{"formula": "Pd8Be7", "sg": "Pm-3m", "case": "(100) surface", "xc": "an ML model of the study of adsorption in HSE06+D4 (starting from r2SCAN's structures)", "HSE06-D4 adsorption energy of CO [eV]": -1.46}